crystal & space group & theory & result \\
\hline
HfTi5Ru8Se3 & Pca21 & ML-DFT (r2SCAN) & enthalpy of formation -0.70 eV per atom \\
CaCd₂F₂Mo₂O₁₁Sc₂ & P2₁ & ML-DFT (r2SCAN) & ε(0) 20.4 \\